# Learned estimates of DFT results for possibly hypothetical materials (not first-principles results)

ML-DFT (r2SCAN) run on tetragonal Hf28P22Y5 [P4/nmm, no. 129] finished: elastic constant (C33) = 220 GPa
ML-DFT (r2SCAN) run on rhombohedral Au7Cu12Sc8Si14 [R-3, no. 148] finished: elastic constant (C33) = 220 GPa